Estimates for ideal, clean interfaces

Within ML-predicted r2SCAN+rVV10, tetragonal Ir<sub>3</sub>Si(001) on top of cubic ZrMo<sub>2</sub>(100) is found to have a work of separation of 5.95 J/m2. Within ML-predicted r2SCAN+rVV10, rhombohedral Bi(0001) on top of orthorhombic ZrGeTe<sub>4</sub>(010) (remark: this method failed a lab check: work of separation) is found to have a work of separation of 0.25 J/m2. Within ML-predicted r2SCAN+rVV10, Fd-3m PrPt2(110) on F-43m ZnSe(110) (remark: this method failed a lab check: work of separation) is found to have a work of separation of 1.56 J/m2. Within ML-predicted r2SCAN+rVV10, P21/m Nb2Se3(10-1) on Fm-3m NaH(100) (remark: this method failed a lab check: work of separation) is found to have a work of separation of 0.59 J/m2. rhombohedral PdCoO<sub>2</sub>(01-12) on top of tetragonal HgCdTe<sub>2</sub>(100) [zincblende (110)] was studied in ML-predicted r2SCAN+rVV10 (remark: this method failed a lab check: work of separation), where its work of separation equals 0.7 J/m2. Within ML-predicted r2SCAN+rVV10, hexagonal Pt<sub>2</sub>Ge(10-11) on top of body-centered cubic Nb(100) is found to have a work of separation of 4.97 J/m2. Within ML-predicted r2SCAN+rVV10, Pm-3m TmAu(100) on Pm-3m SmRh(100) is found to have a work of separation of 4.16 J/m2. face-centered cubic Pd(100) on top of hexagonal NbN(10-12) was studied in ML-predicted r2SCAN+rVV10, where its work of separation equals 4.52 J/m2. hexagonal AlB<sub>2</sub>(10-12) on top of B2 NdZn(110) was studied in ML-predicted r2SCAN+rVV10, where its work of separation equals 2.67 J/m2. Within ML-predicted r2SCAN+rVV10, hexagonal SrP(10-10) on top of γ-Mg<sub>2</sub>GeO<sub>4</sub>(110) is found to have a work of separation of 2.45 J/m2. tetragonal Sr<sub>2</sub>Nb<sub>5</sub>O<sub>9</sub>(001) on top of MAX-phase Zr<sub>2</sub>InN(0001) was studied in ML-predicted r2SCAN+rVV10, where its work of separation equals 2.46 J/m2. tetragonal Nb<sub>5</sub>Si<sub>3</sub>(100) on top of B1 NdTe(100) was studied in ML-predicted r2SCAN+rVV10, where its work of separation equals 2.03 J/m2.